formula  symmetry  case  theory  ionization potential [eV]
Ca2 O6 Rh1 Sb1  P21/c  (010) face, from the bulk band edges  ML-hybrid DFT (HSE06)  6.4
In4 O9 Sr3  R32  (10-11) face, from the bulk band edges  ML-hybrid DFT (HSE06)  6.2
Ca1 Ga3 La1 O7  P21  (100) face, from the bulk band edges  ML-hybrid DFT (HSE06)  6.5
Sb2 Se5 Si1  P21/c  (11-1) face, from the bulk band edges  ML-hybrid DFT (HSE06)  5.8
Cl4 K2 Mn1  I4/mmm  (001) face, from the bulk band edges  ML-r²SCAN+U+rVV10  5.8
CaBi(PO4)Cl2  P21  (100) surface, from the bulk band edges  ML-DFT (r2SCAN)  7.9
MgBeO2  P1  (01-1) surface, from the bulk band edges  ML-hybrid DFT (HSE06)  6.9
KH15C20N4O4  C2  (210) surface, from the bulk band edges  ML-r²SCAN+rVV10  5.5
Fe2 O14 Sr1 V4  P-1  (112) face, from the bulk band edges  ML-r²SCAN+U  8.3
Cl2 F1 Fe1 K1  P4/mmm  (110) face, from the bulk band edges  ML-r²SCAN+U  6.0
In1 N3 Y2  Cmc21  (130) face, from the bulk band edges  ML-hybrid DFT (HSE06)  4.2
Al1 H6 Y1  P-3c1  (01-12) face, from the bulk band edges  ML-hybrid DFT (HSE06)  5.9
alpha-CaZn2(PO4)2  -  (011) face, from the bulk band edges  ML-hybrid DFT (HSE06)  8.4
Hf7 O16 Sr2  R-3  (0001) face, from the bulk band edges  ML-DFT (r2SCAN)  6.6
Mg3Cu3TeS3F7  R3m  (11-20) surface, from the bulk band edges  ML-DFT (r2SCAN)  4.9
Ba1 Cr2 Te4  P2/c  (110) face, from the bulk band edges  ML-DFT (r2SCAN)  4.5
YN  Fm-3m  (210) surface, from the bulk band edges  ML-hybrid DFT (HSE06)  3.6
As2 Ca6 O24 Sc5 Ta3  P1  (010) face, from the bulk band edges  ML-DFT (r2SCAN)  5.4
LuCuSe2  P3m1  (0001) surface, from the bulk band edges  ML-DFT (r2SCAN)  4.9
As1 Ga1 O4  P3121  (10-10) face, from the bulk band edges  ML-DFT (r2SCAN)  9.6
SrTiO3  P-1  (001) surface, from the bulk band edges  ML-DFT (r2SCAN)  5.9
Hg1 N2 O6  Pa-3  (100) face, from the bulk band edges  ML-DFT (r2SCAN)  8.3
La4 Li1 Na1 O12 Sb2  P21/c  (13-1) face, from the bulk band edges  ML-hybrid DFT (HSE06)  6.9
Ag1 In2 P1 Se2  I-4m2  (116) face, from the bulk band edges  ML-r²SCAN+rVV10  5.3
Bi2TeO5  Cmc21  (110) surface, from the bulk band edges  ML-hybrid DFT (HSE06)  6.0
Ca3 O1 P3 Ta1  Pnma  (010) face, from the bulk band edges  ML-r²SCAN+rVV10  4.0
Fe2 Te3  P61  (11-20) face, from the bulk band edges  ML-hybrid DFT (HSE06)  5.5
Be2 F8 K3 Li1  P-3m1  (10-10) face, from the bulk band edges  ML-hybrid DFT (HSE06)  8.5
H3 In1 Rb1  R-3m  (10-14) face, from the bulk band edges  ML-DFT (r2SCAN)  4.5
Ba2 Fe1 N3 Sr1  P21/m  (100) face, from the bulk band edges  ML-hybrid DFT (HSE06)  2.1
B1 Ga1 P2  I-42d  (110) face, from the bulk band edges  ML-hybrid DFT (HSE06)  5.7
Ag2 F8 Li1  P21/c  (110) face, from the bulk band edges  ML-r²SCAN+U  9.7